Compound	Theory	Remark	Predicted Tauc band gap [eV]
amorphous In<sub>13</sub>Ge<sub>9</sub>As<sub>29</sub>Te<sub>49</sub> (at.%)	ML-r2SCAN with HSE06's shift	a learned potential made the glass; this method failed a lab check	0.71
amorphous B<sub>0.58</sub>Mg<sub>0.42</sub>O<sub>0.62</sub>N<sub>0.45</sub>	ML-r2SCAN with HSE06's shift	a learned potential made the glass; this method failed a lab check	4.98
amorphous Te<sub>0.63</sub>Si<sub>0.27</sub>Hf<sub>0.1</sub>O<sub>1.31</sub>N<sub>0.46</sub>	ML-r2SCAN with HSE06's shift	a learned potential made the glass; this method failed a lab check	3.11
amorphous Zr43Si29Hf18La10 oxide	ML-r2SCAN with HSE06's shift	a learned potential made the glass; this method failed a lab check	5.47
amorphous Si<sub>0.68</sub>B<sub>0.32</sub>O<sub>1.38</sub>N<sub>0.3</sub>	ML-r2SCAN with HSE06's shift	a learned potential made the glass; this method failed a lab check	5.87
amorphous Ge<sub>25</sub>Sb<sub>29</sub>Te<sub>9</sub>Se<sub>37</sub> (at.%)	ML-r2SCAN with HSE06's shift	a learned potential made the glass; this method failed a lab check	0.66
amorphous B<sub>2</sub>O<sub>3</sub>–SiO<sub>2</sub> (88.7 mol% B<sub>2</sub>O<sub>3</sub>, 11.3 mol% SiO<sub>2</sub>)	ML-r2SCAN with HSE06's shift	a learned potential made the glass; this method failed a lab check	8.05
amorphous HfO<sub>2</sub>–SiO<sub>2</sub>–TiO<sub>2</sub>–Al<sub>2</sub>O<sub>3</sub> (50.3 mol% HfO<sub>2</sub>, 32.5 mol% SiO<sub>2</sub>, 12.6 mol% TiO<sub>2</sub>, 4.7 mol% Al<sub>2</sub>O<sub>3</sub>)	ML-r2SCAN with HSE06's shift	a learned potential made the glass; this method failed a lab check	4.43
amorphous Ag<sub>23</sub>Sb<sub>13</sub>Te<sub>26</sub>S<sub>38</sub> (at.%)	ML-r2SCAN with HSE06's shift	a learned potential made the glass; this method failed a lab check	0.75
amorphous Ge<sub>19</sub>As<sub>12</sub>S<sub>69</sub> (at.%)	ML-r2SCAN with HSE06's shift	a learned potential made the glass; this method failed a lab check	2.43
amorphous HfO<sub>2</sub>–La<sub>2</sub>O<sub>3</sub>–SrO (81.5 mol% HfO<sub>2</sub>, 8.7 mol% La<sub>2</sub>O<sub>3</sub>, 9.8 mol% SrO)	ML-r2SCAN with HSE06's shift	a learned potential made the glass; this method failed a lab check	5.53
amorphous Ti53Ge36Nb11 oxide	ML-r2SCAN with HSE06's shift	a learned potential made the glass; this method failed a lab check	4.28
amorphous Zr64Y19Ti17 oxide	ML-r2SCAN with HSE06's shift	a learned potential made the glass; this method failed a lab check	4.50
amorphous Si67Ca17Al16 oxide	ML-r2SCAN with HSE06's shift	a learned potential made the glass; this method failed a lab check	6.83
amorphous Nb<sub>30</sub>Ti<sub>28</sub>Si<sub>31</sub>As<sub>11</sub> (at.%)	ML-r2SCAN with HSE06's shift	a learned potential made the glass; this method failed a lab check	2.92
amorphous Ta<sub>2</sub>O<sub>5</sub>–SiO<sub>2</sub>–HfO<sub>2</sub> (58.7 mol% Ta<sub>2</sub>O<sub>5</sub>, 23.8 mol% SiO<sub>2</sub>, 17.5 mol% HfO<sub>2</sub>)	ML-r2SCAN with HSE06's shift	a learned potential made the glass; this method failed a lab check	4.80
amorphous As<sub>7</sub>Sb<sub>21</sub>Se<sub>72</sub> (at.%)	ML-r2SCAN with HSE06's shift	a learned potential made the glass; this method failed a lab check	1.26
amorphous As<sub>15</sub>Se<sub>78</sub>S<sub>7</sub> (at.%)	ML-r2SCAN with HSE06's shift	a learned potential made the glass; this method failed a lab check	1.51
amorphous Bi<sub>2</sub>O<sub>3</sub>–Ga<sub>2</sub>O<sub>3</sub> (86 mol% Bi<sub>2</sub>O<sub>3</sub>, 14 mol% Ga<sub>2</sub>O<sub>3</sub>)	ML-r2SCAN with HSE06's shift	a learned potential made the glass; this method failed a lab check	3.04
amorphous Zr78Ni22 oxide	ML-r2SCAN with HSE06's shift	a learned potential made the glass; this method failed a lab check	4.73
amorphous Ti65Ga30Ge5 oxide	ML-r2SCAN with HSE06's shift	a learned potential made the glass; this method failed a lab check	4.14
amorphous Nb<sub>2</sub>O<sub>5</sub>–P<sub>2</sub>O<sub>5</sub>–PbO (41 mol% Nb<sub>2</sub>O<sub>5</sub>, 29.9 mol% P<sub>2</sub>O<sub>5</sub>, 29.1 mol% PbO)	ML-r2SCAN with HSE06's shift	a learned potential made the glass; this method failed a lab check	4.18
amorphous Ge20S29Te19Se32	ML-r2SCAN with HSE06's shift	a learned potential made the glass; this method failed a lab check	1.38
amorphous SnO<sub>2</sub>–In<sub>2</sub>O<sub>3</sub>–TiO<sub>2</sub> (79.8 mol% SnO<sub>2</sub>, 12.4 mol% In<sub>2</sub>O<sub>3</sub>, 7.9 mol% TiO<sub>2</sub>)	ML-r2SCAN with HSE06's shift	a learned potential made the glass; this method failed a lab check	2.46
amorphous SnO<sub>2</sub>–Al<sub>2</sub>O<sub>3</sub>–In<sub>2</sub>O<sub>3</sub> (57.1 mol% SnO<sub>2</sub>, 25 mol% Al<sub>2</sub>O<sub>3</sub>, 17.9 mol% In<sub>2</sub>O<sub>3</sub>)	ML-r2SCAN with HSE06's shift	a learned potential made the glass; this method failed a lab check	2.79
amorphous TiO<sub>2</sub>–Li<sub>2</sub>O–BaO (60.1 mol% TiO<sub>2</sub>, 15.6 mol% Li<sub>2</sub>O, 24.3 mol% BaO)	ML-r2SCAN with HSE06's shift	a learned potential made the glass; this method failed a lab check	4.46
amorphous As<sub>64</sub>Sb<sub>3</sub>Te<sub>33</sub> (at.%)	ML-r2SCAN with HSE06's shift	a learned potential made the glass; this method failed a lab check	0.63
amorphous Si<sub>0.51</sub>La<sub>0.49</sub>O<sub>0.29</sub>N<sub>0.98</sub>	ML-r2SCAN with HSE06's shift	a learned potential made the glass; this method failed a lab check	3.43
amorphous Si<sub>0.53</sub>Al<sub>0.47</sub>O<sub>0.85</sub>N<sub>0.61</sub>	ML-r2SCAN with HSE06's shift	a learned potential made the glass; this method failed a lab check	5.19
amorphous B51Al49 oxynitride with 40% N	ML-r2SCAN with HSE06's shift	a learned potential made the glass; this method failed a lab check	5.08
amorphous SiO<sub>2</sub>–Ta<sub>2</sub>O<sub>5</sub> (91.3 mol% SiO<sub>2</sub>, 8.7 mol% Ta<sub>2</sub>O<sub>5</sub>)	ML-r2SCAN with HSE06's shift	a learned potential made the glass; this method failed a lab check	5.69
amorphous Sb79B21 oxynitride with 14% N	ML-r2SCAN with HSE06's shift	a learned potential made the glass; this method failed a lab check	3.40